Surrogate-model predictions

- Fm-3m PbF2(110)/F-43m SiC(110) junction: ML-predicted r²SCAN+rVV10 work of separation 2.27 J/m²
- P63/mmc Tl(10-10) on Pm-3m ThTe(110): ML-predicted r²SCAN+rVV10 work of separation 1.07 J/m²
- I-42d AgGaS2(101)/Cmcm Sr2Ta2O7(010) junction: ML-predicted r²SCAN+rVV10 work of separation 0.48 J/m²
- P6_3/mcm Zr5Si3(10-10)/Pm-3m LaSn3(110) junction: ML-predicted r²SCAN+rVV10 work of separation 2.56 J/m²
- Im-3m Nb(110)/Pm-3m FeCo(110) junction: ML-predicted r²SCAN+rVV10 work of separation 4.9 J/m²
- Pm-3n V3Ge(110)/Fm-3m Pt(110) junction: ML-predicted r²SCAN+rVV10 work of separation 7 J/m²
- Fm-3m TaN(100)/Fddd RuGa2(111) junction: ML-predicted r²SCAN+rVV10 (remark: this method failed a lab check: work of separation) work of separation 1.82 J/m²
- Fm-3m Pt(110)/Pbam PbZrO3(100) junction: ML-predicted r²SCAN+rVV10 (remark: this method failed a lab check: work of separation) work of separation 1.32 J/m²
- C2/m CuAl(11-2) on Fm-3m ErSb(100): ML-predicted r²SCAN+rVV10 work of separation 1.49 J/m²
- Pm-3m HoMg(110)/Cmcm TiSi2(021) junction: ML-predicted r²SCAN+rVV10 work of separation 2.69 J/m²
- P6_3/mmc La(0001)/C2/m Lu2Si2O7(110) junction: ML-predicted r²SCAN+rVV10 (remark: this method failed a lab check: work of separation) work of separation 1.2 J/m²
- Fd-3m LaPt2(110)/Fm-3m Rb2O(110) junction: ML-predicted r²SCAN+rVV10 (remark: this method failed a lab check: work of separation) work of separation 1.49 J/m²